Neural-network predictions for real and hypothetical materials

With ML-r2SCAN+rVV10 with HSE06 band edges, we obtain for WSSe monolayer (Se side down) supported on HfTe₂ (remark: this method failed a lab check) an electron injection barrier of 1.53 eV.

Calculations on SnFeRu₂O₆ (#1) with ML-r2SCAN+U and HSE06 yield an ion-clamped dielectric constant of 6.73.

With ML-r²SCAN, we obtain for Ta₂Te (#140) an αV/3 at room temperature of 11.0 10⁻⁶/K.

Calculations on the PdSI₂ homobilayer with ML-r2SCAN+rVV10 (remark: this method failed a lab check) yield a work of separation of 0.280 J/m^2.

Calculations on MgInAsSe (C2/c) (temperature: 300) with ML-r2SCAN+rVV10 yield an isotope-pure κph at room temperature, averaged over directions (BTE, r2SCAN) of 7.3 W/m-K.

Calculations on MoSn₂KF₈ (10-1) (#2) (from the bulk band edges) with ML-HSE06 yield an ionisation energy of 5.58 eV.

With ML-r2SCAN with HSE06's shift, we obtain for a-Zr₂₄.₈Hf₇.₄La₁.₃O₆₆.₄ (remark: a learned potential made the glass; this method failed a lab check) a predicted Tauc gap of 5.13 eV.

With ML-HSE06, we obtain for MgSiAs2 (P-42c) a predicted bandgap of 1.37 eV.

With ML-r2SCAN+U, we obtain for Sr4La3VTeO12 (R-3) (at 300 K) a phonon thermal conductivity of the isotopically pure crystal of 1.67 W/m-K.

Calculations on Rb6Ga2NHS5 (P1) with ML-HSE06 yield a predicted bandgap of 3.46 eV.

Calculations on LaGaO₃(100) covered by Al₃Sc(111) with ML-r2SCAN+rVV10 with HSE06 band edges yield an electron injection barrier of 1.50 eV.

With an ML model of a learned potential, we obtain for a-Mg₁₈.₂Al₁₇.₃Si₆.₈O₅₇.₇ a specific mass of 2.79 g/cm3.

With ML-r2SCAN+rVV10, we obtain for NbLiSOF₂ (#38) an elastic shear modulus of 37.9 GPa.

With ML-r2SCAN+rVV10, we obtain for a dilute Sb dopant in carbon (#194) an enthalpy of dissolution of the solute from its elemental form of 7.29 eV.

With ML-r2SCAN+rVV10 with HSE06 band edges, we obtain for a tetragonal Ni₃P(110) contact to cubic BaS(100), coincidence cell 2 (remark: this method failed a lab check) an electron injection barrier of 0.93 eV.

With ML-r²SCAN, we obtain for Hf₂ScLa (#38) an enthalpy of formation of 0.11 eV atom⁻¹.